# Estimates from a network trained on simulations for possibly hypothetical materials (not first-principles results)

With ML-r²SCAN+rVV10 with HSE06 band edges, we obtain for Fm-3m LuN(100) on Fm-3m Mg2Sn(111) a valence offset (film less substrate) of -1.2 eV.

With ML-r2SCAN meta-GGA, we obtain for MgAgAl (space group #38) an estimated band gap of 0.0 eV.